Estimates, from a fitted model

For each compound: ML-estimated ionisation potential [eV]; ML-estimated melting point [kelvin]
Sr3W2O9 | 7.67 1749
Sr4GeAs4 | 3.64 1585
Ca2Ag3Cl7 | 7.50 765
STeZr | 5.69 1631
EuMnSF | 4.44 1576
BiAsH9C3I3 | 5.68 491
Ag2.76Li0.24SBr | 5.98 893
CH6N0.98O0.02SnCl3 | 6.72 413
Ba3Mg4Sn2P6 | 3.95 1511
Cu1.5Li0.5SnS3 | 5.53 1092
BaCoSeF | 3.98 1408
Hg0.61Cd0.39Te | 5.50 1008
Zn1.76Sn0.24N2 | 5.58 1480
Sc3In2GaO9 | 7.18 2218
Ni0.95Fe0.05PS3 | 6.22 1064
Yb6B4Se9S6 | 5.53 1271